Estimates, from a fitted model

Short answer: ML-estimated bulk modulus of La4NiO27TiW6 is 94 GPa.